Predictions of a model fitted to DFT for known or invented materials

Q: What does ML-r2SCAN give for LuWN3 (C2/c)?
A: The optical permittivity ε_opt is 6.67.